Surrogate-model predictions

HfH₂(112) (I4/mmm)/PbF₂(111) (Fm3̄m) interface
functional: ML-estimated r2SCAN+rVV10
remark: this method failed a lab check: work of separation
work of separation per unit area: 1.22 J m⁻²

TaRu(101) (P4/mmm)/ScBO₃(101̄4) (R3̄c) interface
functional: ML-estimated r2SCAN+rVV10
remark: this method failed a lab check: work of separation
work of separation per unit area: 1.49 J m⁻²

interface between Li(110) and B-terminated MgB₂(0001)
functional: ML-estimated r2SCAN+rVV10
remark: this method has passed no lab check, and failed one on pairs that react
interface separation energy: 4.25 J m⁻²

Th(111) (Fm3̄m)/HfTe₂(0001) (P3̄m1) interface
functional: ML-estimated r2SCAN+rVV10
work of separation per unit area: 1.3 J m⁻²

Ir(110) (Fm3̄m)/Hf₃Te₂(001) (I4/mmm) interface
functional: ML-estimated r2SCAN+rVV10
work of separation per unit area: 1.65 J m⁻²

AlN(101̄0) (P6₃mc)/RbHoO₂(0001) (R3̄m) interface
functional: ML-estimated r2SCAN+rVV10
work of separation per unit area: 0.43 J m⁻²

NbSe₂(0001) (P6₃/mmc)/Rb₂SnCl₆(100) (Fm3̄m) interface
functional: ML-estimated r2SCAN+rVV10
remark: this method failed a lab check: work of separation
work of separation per unit area: 0.18 J m⁻²

Pmmn Cu3Sn(021) on Pnma Ni2Si(101)
functional: ML-estimated r2SCAN+rVV10
work of separation per unit area: 2.82 J m⁻²

FeB(001) (Pnma)/Pt₂Si₃(0001) (P6₃/mmc) interface
functional: ML-estimated r2SCAN+rVV10
work of separation per unit area: 2.95 J m⁻²

RuB₂(100) (Pmmn)/LaRu₂(111) (Fd3̄m) interface
functional: ML-estimated r2SCAN+rVV10
work of separation per unit area: 3.41 J m⁻²

ScS(100) (Fm3̄m)/Al(111) (Fm3̄m) interface
functional: ML-estimated r2SCAN+rVV10
work of separation per unit area: 1.05 J m⁻²

P6/mmm TiB2(10-12) on Pm-3m ScPt3(100)
functional: ML-estimated r2SCAN+rVV10
work of separation per unit area: 4.65 J m⁻²

Na(100) (Im3̄m)/Sm₂O₂Se(011̄1) (P3̄m1) interface
functional: ML-estimated r2SCAN+rVV10
remark: this method failed a lab check: work of separation
work of separation per unit area: 0.64 J m⁻²

HfN(100) (Fm3̄m)/TaSi₂(101̄0) (P6₄22) interface
functional: ML-estimated r2SCAN+rVV10
work of separation per unit area: 2.8 J m⁻²

ScB₁₂(111) (Fm3̄m)/Cs(110) (Im3̄m) interface
functional: ML-estimated r2SCAN+rVV10
work of separation per unit area: 1.49 J m⁻²

ZrPtGe(001) (Pnma)/B₄C(010) (Cm) interface
functional: ML-estimated r2SCAN+rVV10
remark: this method failed a lab check: work of separation
work of separation per unit area: 3.7 J m⁻²